At the ML-r2SCAN level, the (101) face of germanium diselenide (GeSe2) (space group Pnnm) shows a valence band maximum below the vacuum level of 5.69 eV.

According to ML-r2SCAN, the (301) face of Na6Li2Be2VN27 (space group Cm) has a valence band maximum below the vacuum level of 4.84 eV.

According to ML-r2SCAN+U, the (103) surface of K2CeMnO4 (space group P2/m) has a valence band maximum below the vacuum level of 2.98 eV.

At the ML-r2SCAN level, the (010) face of Rb4FeCrO8 (space group Pmn21) shows a valence band maximum below the vacuum level of 4.22 eV.

At the ML-r2SCAN+rVV10 level, the (1-10) face of C18H14OS2 (space group P-1) shows a valence band maximum below the vacuum level of 4.90 eV.

At the ML-r2SCAN+rVV10 level, the (0001) face of BeZnNiO3 (space group R-3m) shows a valence band maximum below the vacuum level of 4.75 eV.

According to ML-r2SCAN, the (001) surface of BaBi3O4SeI (space group P4/nmm) has a valence band maximum below the vacuum level of 5.72 eV.

According to ML-r2SCAN, the (105) face of lithium oxide (Li2O) (space group I41/amd) has a valence band maximum below the vacuum level of 3.94 eV.